Regarding CeCo2Si2C, its ML-estimated Debye temperature Θ_D is 414 kelvins.
Regarding Mo5Ge3B, its ML-estimated Debye temperature Θ_D is 771 kelvins.
Regarding Zr3AlCN, its ML-estimated Debye temperature Θ_D is 420 kelvins.
Regarding HoNiPb, its ML-estimated Debye temperature Θ_D is 256 kelvins.
Regarding Na2ZrTeO6 [R-3], its ML-estimated Debye temperature Θ_D is 443 kelvins.
Regarding Mn0.11Mo0.89, its ML-estimated Debye temperature Θ_D is 466 kelvins.
Regarding Gd2Si0.43Ti0.57, its ML-estimated Debye temperature Θ_D is 223 kelvins.
Regarding Na3Ta2S11, its ML-estimated Debye temperature Θ_D is 203 kelvins.